Estimates, from a fitted model

For each compound: ML-estimated forbidden gap [electron volts]; ML-estimated compression modulus [GPa]; ML-estimated formation enthalpy [eV/atom]
InKSe0.5O1.5 | 2.63, 55, -1.66
AsOsSi | 0.82, 187, -0.34
ordered Na1.5Cs0.5MoH6O7 | 4.22, 21.4, -1.47
Ba5CdGa6S0.75Se14.25 | 2.58, 36.3, -1.40
Ni5SnB2S10 [Pnma] | 1.13, 62, -0.50
Na12Sb4Te22Zn9 | 1.15, 23.7, -0.63
CeRbSe4 | 1.56, 29.6, -1.40
Cl4LiO12Y | 7.14, 24.0, -0.72
TaBi4I0.01Cl0.99O8 | 2.84, 65, -1.73
DyK3Cl6 | 6.35, 16.8, -2.42
La4C1.4O0.6Cl5 | 2.19, 51, -2.37
BaGeRb2Se4 | 2.72, 21.0, -1.35
BiO8PSe2 | 3.85, 44.3, -1.45
HgRbSe3Sm | 2.34, 30.0, -1.38
CoHO8W2 | 2.47, 90, -1.89
Ba3.81La0.33Sn0.67Bi1.19Se8 | 1.51, 37.2, -1.57
Zr0.5Ti0.5S3 | 1.39, 46.7, -1.45
GeS0.25Te0.75 [Pnma] | 0.66, 36.2, -0.22
Sr0.32Ge0.68Se | 1.51, 38.8, -0.88
BrO8Se3Sr3 | 4.32, 48.7, -2.08
BrCa3S8Se3 | 2.34, 29.4, -1.03
ZnSb0.98As0.02 | 0.57, 55, -0.08
AgIn2Se2.47S0.53Br | 1.67, 28.7, -0.63
F8Na3Nb [C2/c] | 5.70, 37.5, -3.22